BaRh2Ir (Imm2) was studied in ML-r²SCAN, where its Fermi velocity vF (rms) equals 3.90 ×10⁵ m/s.
Within ML-r²SCAN, Ca8Cu8BiP7 (P-6m2) is found to have a Fermi velocity vF (rms) of 5.03 ×10⁵ m/s.
Within ML-r²SCAN, Ti4CoSiGeP (P-6m2) is found to have a Fermi velocity vF (rms) of 2.23 ×10⁵ m/s.
Within ML-r²SCAN, La3Ga3Sn2Ni (P-62m) is found to have a Fermi velocity vF (rms) of 3.87 ×10⁵ m/s.
Within ML-r²SCAN, Ag3Ge6Mo2Pt4Au8 (R3m) is found to have a Fermi velocity vF (rms) of 4.41 ×10⁵ m/s.
Within ML-r²SCAN, Ba3Y2NiO9 (P-3m1) is found to have a Fermi velocity vF (rms) of 1.54 ×10⁵ m/s.
Within ML-r²SCAN, Hf8Nb3Sn5Ru2 (P4/mmm) is found to have a Fermi velocity vF (rms) of 3.34 ×10⁵ m/s.
La2Co2Al2Ge (C2/m) was studied in ML-r²SCAN, where its Fermi velocity vF (rms) equals 2.43 ×10⁵ m/s.
NbNi6Au (P4/mmm) was studied in ML-r²SCAN, where its Fermi velocity vF (rms) equals 2.73 ×10⁵ m/s.
Within ML-r²SCAN, Mg3PtGa3Si2 (P-62m) is found to have a Fermi velocity vF (rms) of 9.0 ×10⁵ m/s.
LaCoZn4 (Cmcm) was studied in ML-r²SCAN, where its Fermi velocity vF (rms) equals 3.28 ×10⁵ m/s.
Within ML-r²SCAN, Ba5Rh3 (I4/mcm) is found to have a Fermi velocity vF (rms) of 2.72 ×10⁵ m/s.
Within ML-r²SCAN, La3Ni3Zn2 (Cmcm) is found to have a Fermi velocity vF (rms) of 2.85 ×10⁵ m/s.
SrCdIn (P4/mmm) was studied in ML-r²SCAN, where its Fermi velocity vF (rms) equals 7.18 ×10⁵ m/s.
Within ML-r²SCAN, La11Ni4Sn6 (C2/m) is found to have a Fermi velocity vF (rms) of 1.85 ×10⁵ m/s.
Within ML-r²SCAN, MgTi4Fe3Ag15 (R-3m) is found to have a Fermi velocity vF (rms) of 2.99 ×10⁵ m/s.
Sr2Rh4Zn5 (Fmmm) was studied in ML-r²SCAN, where its Fermi velocity vF (rms) equals 3.47 ×10⁵ m/s.
Yb3SiC (P4/mbm) was studied in ML-r²SCAN, where its Fermi velocity vF (rms) equals 1.23 ×10⁵ m/s.
Within ML-r²SCAN, NbCo7Ni2Ge4N2 (I4/mmm) is found to have a Fermi velocity vF (rms) of 2.60 ×10⁵ m/s.
Within ML-r²SCAN, Cs2Au (P63/mmc) is found to have a Fermi velocity vF (rms) of 3.49 ×10⁵ m/s.
Gd5AgS4 (I4/mmm) was studied in ML-r²SCAN, where its Fermi velocity vF (rms) equals 4.41 ×10⁵ m/s.
Sr2CaSi4Pd2 (Imma) was studied in ML-r²SCAN, where its Fermi velocity vF (rms) equals 4.87 ×10⁵ m/s.
Within ML-r²SCAN, Y5Al (P4/mmm) is found to have a Fermi velocity vF (rms) of 2.94 ×10⁵ m/s.
Within ML-r²SCAN, Mg3GaCo4Pt8 (P-43m) is found to have a Fermi velocity vF (rms) of 5.85 ×10⁵ m/s.
ZrLa12In3 (P4/mmm) was studied in ML-r²SCAN, where its Fermi velocity vF (rms) equals 2.38 ×10⁵ m/s.
Within ML-r²SCAN, Ca4LaInGa5 (P-6m2) is found to have a Fermi velocity vF (rms) of 3.78 ×10⁵ m/s.
Mn2ZnN (Cmcm) was studied in ML-r²SCAN, where its Fermi velocity vF (rms) equals 3.26 ×10⁵ m/s.
Within ML-r²SCAN, Ca2Au4SnAl3 (P-4m2) is found to have a Fermi velocity vF (rms) of 7.80 ×10⁵ m/s.
Ga2In8Si (P-1) was studied in ML-r²SCAN, where its Fermi velocity vF (rms) equals 10.8 ×10⁵ m/s.
Ni2FeAs2 (Ibam) was studied in ML-r²SCAN, where its Fermi velocity vF (rms) equals 3.04 ×10⁵ m/s.
Within ML-r²SCAN, Y2Ba4Zn5 (C2/m) is found to have a Fermi velocity vF (rms) of 2.67 ×10⁵ m/s.
Within ML-r²SCAN+rVV10, Ba2YAu3N (R-3m) is found to have a Fermi velocity vF (rms) of 4.18 ×10⁵ m/s.